These calculated values have been blurred a little, so none is exact.

With exchange and correlation described by approximate HSE06, the highest saddle-point energy for solute jumps for Ti migration by the vacancy mechanism in GeO2 (P42/mnm, rutile, on Ge's site, paired with a vacancy of Ge, charge -4) is about 3.49 eV.
Within approximate HSE06, the (0/-) defect level below the bottom of the conduction band for a copper dopant on a zinc site complexed with a missing zinc atom (Cu(Zn)–v(Zn)) in zincite (zinc(II) oxide) comes to 2.12 eV.
Estimated metastable (-/2-) defect level below the bottom of the conduction band for Al on Si's site next to Al on Si's site in HfSiO4 (I41/amd) (approximate HSE06): 6.12 eV.
Question: For gallium hopping between interstitial positions in θ-aluminum oxide (1+ charge state), what is the migration energy barrier along the [0 1 0] direction in approximate HSE06? Answer: 0.84 eV.
For the E_seg relative to the bulk for Sb for Si in the film (site 13, with 5 Ti and 4 Si as neighbours) at a contact of amorphous Ti0.33Si0.67 on Si, sample 4, the approximate HSE06 + SOC value is about 0.94 eV.
The approximate r2SCAN data give the migration energy barrier along the [0 0 1] direction for diffusion of oxygen-site carbon via oxygen vacancies in rutile stannic oxide (neutral charge state, unpaired electrons: 2) (remark: At the lowest form or the saddle a carrier is only weakly bound, and spreads over much of the supercell) as 2.08 eV.
With exchange and correlation described by approximate HSE06, the energy barrier for migration within the (0 0 1) plane for iron hopping between interstitial positions in hexagonal boron nitride (neutral charge state, unpaired electrons: 2) is about 0.9 eV.
The highest saddle-point energy for solute jumps for diffusion of titanium-site niobium via titanium vacancies in rock-salt titanium monocarbide (remark: The search reached its limit of time before it had tried every likely hop, so a lower path is likelier than usual; The C atoms round a vacancy of Ti can bond to each other in many ways, of which a search meets only some), according to approximate r2SCAN, is about 6.67 eV.
